Estimated by a model fitted to DFT

ML-estimated r²SCAN+rVV10 gives cubic Pt(100) on an orthorhombic NdBO3(101) substrate (remark: this method failed a lab check: work of separation) an interfacial work of separation of 1.1 J/m2.
ML-estimated r²SCAN+rVV10 predicts that P42/mnm RuO2(110) on P42/mnm CoF2(100) (remark: this method failed a lab check: work of separation) has an interfacial work of separation of 0.8 J/m2.
ML-estimated r²SCAN+rVV10 predicts that hexagonal AlB2(10-12) on a trigonal Ta2C(10-10) substrate has an interfacial work of separation of 4.7 J/m2.
ML-estimated r²SCAN+rVV10 gives orthorhombic Nb3B4(001) on a hexagonal Nb3S4(10-10) substrate an interfacial work of separation of 2.9 J/m2.
ML-estimated r²SCAN+rVV10 predicts that orthorhombic Ti3B4(001) on a trigonal IrGe4(10-11) substrate has an interfacial work of separation of 3 J/m2.
ML-estimated r²SCAN+rVV10 predicts that P4/mmm MnPt(110) on Fm-3m HoS(100) has an interfacial work of separation of 2 J/m2.
ML-estimated r²SCAN+rVV10 gives Pm-3m BaZrO3(110) on Fd-3m ZnRh2O4(110) an interfacial work of separation of 3 J/m2.
ML-estimated r²SCAN+rVV10 gives orthorhombic Cu3Sn(001) on a rhombohedral SrCN2(11-20) substrate (remark: this method failed a lab check: work of separation) an interfacial work of separation of 0.7 J/m2.
ML-estimated r²SCAN+rVV10 gives Cmcm Pd3Te2(010) on F-43m CdTe(110) (remark: this method failed a lab check: work of separation) an interfacial work of separation of 0.8 J/m2.
ML-estimated r²SCAN+rVV10 gives tetragonal CoPt(001) on a cubic SiC2N4(100) substrate (remark: this method failed a lab check: work of separation) an interfacial work of separation of 1 J/m2.
ML-estimated r²SCAN+rVV10 gives tetragonal Mo2N(001) on a tetragonal MnF2(100) substrate (remark: this method failed a lab check: work of separation) an interfacial work of separation of 1.2 J/m2.
ML-estimated r²SCAN+rVV10 gives cubic ZnGa2O4(100) on an orthorhombic CaCl2(010) substrate an interfacial work of separation of 1.3 J/m2.
ML-estimated r²SCAN+rVV10 predicts that cubic Cr(110) on a hexagonal Ti(0001) substrate has an interfacial work of separation of 4.1 J/m2.
ML-estimated r²SCAN+rVV10 predicts that cubic TaIr3(111) on a cubic Al(110) substrate has an interfacial work of separation of 3.9 J/m2.
ML-estimated r²SCAN+rVV10 gives hexagonal Zn(10-10) on a cubic LiBr(100) substrate (remark: this method failed a lab check: work of separation) an interfacial work of separation of 0.3 J/m2.
ML-estimated r²SCAN+rVV10 gives P21/m HfTe3(001) on Fd-3m LaPt2(100) an interfacial work of separation of 1.6 J/m2.